Values estimated by a neural network for possibly hypothetical materials

When Zn4CuRh in Cmcm is calculated with ML-r2SCAN meta-GGA, the resistivity–mean free path product along the worst axis is 17 ×10⁻¹⁶ Ω m².
When In8FeSc2 in I-4m2 is calculated with ML-r2SCAN meta-GGA, the resistivity–mean free path product along the worst axis is 27 ×10⁻¹⁶ Ω m².
We ran ML-r2SCAN meta-GGA on Ga3PtSr2 in P-6m2 and found that its resistivity–mean free path product along the worst axis is 34 ×10⁻¹⁶ Ω m².
We ran ML-r2SCAN meta-GGA on Nb4SnC2N in P-6m2 and found that its resistivity–mean free path product along the worst axis is 30 ×10⁻¹⁶ Ω m².
We ran ML-r2SCAN meta-GGA on Pd3Rh2Fe4 in C2/m and found that its resistivity–mean free path product along the worst axis is 16 ×10⁻¹⁶ Ω m².
When RhHg3Co3Ca3 in R-3 is calculated with ML-r2SCAN meta-GGA, the resistivity–mean free path product along the worst axis is 38 ×10⁻¹⁶ Ω m².
When CuFe5Ti6 in Immm is calculated with ML-r2SCAN meta-GGA, the resistivity–mean free path product along the worst axis is 13 ×10⁻¹⁶ Ω m².
When Co2ThC2 in I4/mmm is calculated with ML-r2SCAN meta-GGA, the resistivity–mean free path product along the worst axis is 16 ×10⁻¹⁶ Ω m².
We ran ML-r2SCAN meta-GGA on MgRuAl4 in Pmma and found that its resistivity–mean free path product along the worst axis is 28 ×10⁻¹⁶ Ω m².
We ran ML-r2SCAN meta-GGA on Al3PdPt4Sr2 in P-4m2 and found that its resistivity–mean free path product along the worst axis is 30 ×10⁻¹⁶ Ω m².
When Rh4Mo2Sn3In7Ti8 in Cm is calculated with ML-r2SCAN meta-GGA, the resistivity–mean free path product along the worst axis is 77 ×10⁻¹⁶ Ω m².
When AgAu11Sm in C2/m is calculated with ML-r2SCAN meta-GGA, the resistivity–mean free path product along the worst axis is 21 ×10⁻¹⁶ Ω m².
When In5Co2Mg4 in P2/m is calculated with ML-r2SCAN meta-GGA, the resistivity–mean free path product along the worst axis is 27 ×10⁻¹⁶ Ω m².
We ran ML-r2SCAN meta-GGA on Sc4GeSnN in Cmcm and found that its resistivity–mean free path product along the worst axis is 30 ×10⁻¹⁶ Ω m².
When Au4CrIrSr2 in Amm2 is calculated with ML-r2SCAN meta-GGA, the resistivity–mean free path product along the worst axis is 58 ×10⁻¹⁶ Ω m².
When ordered In2.5Ga0.5Si2 in P4/mmm is calculated with ML-r2SCAN meta-GGA, the resistivity–mean free path product along the worst axis is 11 ×10⁻¹⁶ Ω m².